At the ML-DFT-r2SCAN level, amorphous SiO2/HfO2 with an oxide layer of Zr (remark: a learned potential made the glass; this method failed a lab check; the HfO2 is largely crystalline) shows a shift in threshold voltage of -0.091 V.
At the ML-DFT-r2SCAN level, a-SiO2/a-HfO2 (oxide layer: 50% Be + 50% Tm) (remark: a learned potential made the glass; this method failed a lab check; the HfO2 is largely crystalline) shows a shift in threshold voltage of -0.133 V.
At the ML-DFT-r2SCAN level, amorphous SiO2/HfO2 with an oxide layer of 75% Y and 25% Ge (remark: a learned potential made the glass; this method failed a lab check; the HfO2 is largely crystalline) shows a shift in threshold voltage of -0.306 V.
According to ML-DFT-r2SCAN, a-SiO2/a-HfO2 (oxide layer: 75% Gd + 25% Ba) (remark: a learned potential made the glass; this method failed a lab check; the HfO2 is largely crystalline) has a shift in threshold voltage of -0.748 V.
According to ML-DFT-r2SCAN, a-SiO2/a-HfO2 (oxide layer: 75% Ac + 25% Ga) (remark: a learned potential made the glass; this method failed a lab check; the HfO2 is largely crystalline) has a shift in threshold voltage of -0.498 V.
According to ML-DFT-r2SCAN, the amorphous SiO2/HfO2 interface with 10.9×10¹⁴ tantalum atoms per cm² added as an oxide layer (remark: a learned potential made the glass; this method failed a lab check; the HfO2 is largely crystalline) has a shift in threshold voltage of -0.220 V.
At the ML-DFT-r2SCAN level, amorphous SiO2/HfO2 with an oxide layer of 50% P and 50% Y (remark: a learned potential made the glass; this method failed a lab check; the HfO2 is largely crystalline) shows a shift in threshold voltage of -0.332 V.
At the ML-DFT-r2SCAN level, a-SiO2/a-HfO2 (oxide layer: 75% Sr + 25% Bi) (remark: a learned potential made the glass; this method failed a lab check; the HfO2 is largely crystalline) shows a shift in threshold voltage of -1.141 V.
According to ML-DFT-r2SCAN, a-SiO2/a-HfO2 (oxide layer: 75% Nb + 25% V) (remark: a learned potential made the glass; this method failed a lab check; the HfO2 is largely crystalline) has a shift in threshold voltage of -0.276 V.
According to ML-DFT-r2SCAN, amorphous SiO2/HfO2 with an oxide layer of 75% Eu and 25% Ag (remark: a learned potential made the glass; this method failed a lab check; the HfO2 is largely crystalline) has a shift in threshold voltage of -0.689 V.
At the ML-DFT-r2SCAN level, a-SiO2/a-HfO2 (oxide layer: 75% Lu + 25% Y) (remark: a learned potential made the glass; this method failed a lab check; the HfO2 is largely crystalline) shows a shift in threshold voltage of -0.270 V.
According to ML-DFT-r2SCAN, a-SiO2/a-HfO2 (oxide layer: 75% W + 25% Ta) (remark: a learned potential made the glass; this method failed a lab check; the HfO2 is largely crystalline) has a shift in threshold voltage of -0.216 V.
According to ML-DFT-r2SCAN, a-SiO2/a-HfO2 (oxide layer: 75% V + 25% W) (remark: a learned potential made the glass; this method failed a lab check; the HfO2 is largely crystalline) has a shift in threshold voltage of -0.221 V.
According to ML-DFT-r2SCAN, the a-SiO2/a-HfO2 interface with BiO_x interlayer (remark: a learned potential made the glass; this method failed a lab check; the HfO2 is largely crystalline) has a shift in threshold voltage of -0.719 V.
At the ML-DFT-r2SCAN level, a-SiO2/a-HfO2 (oxide layer: 50% Ra + 50% Y) (remark: a learned potential made the glass; this method failed a lab check; the HfO2 is largely crystalline) shows a shift in threshold voltage of -0.802 V.
At the ML-DFT-r2SCAN level, amorphous SiO2/HfO2 with an oxide layer of 50% Tm and 50% Pr (remark: a learned potential made the glass; this method failed a lab check; the HfO2 is largely crystalline) shows a shift in threshold voltage of -0.440 V.
According to ML-DFT-r2SCAN, amorphous SiO2/HfO2 with an oxide layer of 50% Sn and 50% Tl, at 3.6×10¹⁴ cations/cm² (remark: a learned potential made the glass; this method failed a lab check; the HfO2 is largely crystalline) has a shift in threshold voltage of -0.652 V.
At the ML-DFT-r2SCAN level, a-SiO2/a-HfO2 (oxide layer: 75% Sm + 25% Dy) (remark: a learned potential made the glass; this method failed a lab check; the HfO2 is largely crystalline) shows a shift in threshold voltage of -0.474 V.
According to ML-DFT-r2SCAN, a-SiO2/a-HfO2 (oxide layer: 75% Ca + 25% Th) (remark: a learned potential made the glass; this method failed a lab check; the HfO2 is largely crystalline) has a shift in threshold voltage of -0.771 V.
According to ML-DFT-r2SCAN, a-SiO2/a-HfO2 (oxide layer: 75% Ga + 25% B) (remark: a learned potential made the glass; this method failed a lab check; the HfO2 is largely crystalline) has a shift in threshold voltage of 0.097 V.
According to ML-DFT-r2SCAN, a-SiO2/a-HfO2 (oxide layer: 50% Ac + 50% Tm) (remark: a learned potential made the glass; this method failed a lab check; the HfO2 is largely crystalline) has a shift in threshold voltage of -0.433 V.
At the ML-DFT-r2SCAN level, a-SiO2/a-HfO2 (oxide layer: 50% Al + 50% V) (remark: a learned potential made the glass; this method failed a lab check; the HfO2 is largely crystalline) shows a shift in threshold voltage of 0.029 V.
At the ML-DFT-r2SCAN level, a-SiO2/a-HfO2 (oxide layer: 50% Th + 50% Sr) (remark: a learned potential made the glass; this method failed a lab check; the HfO2 is largely crystalline) shows a shift in threshold voltage of -0.808 V.
According to ML-DFT-r2SCAN, amorphous SiO2/HfO2 with an oxide layer of 75% P and 25% Pa (remark: a learned potential made the glass; this method failed a lab check; the HfO2 is largely crystalline) has a shift in threshold voltage of -0.555 V.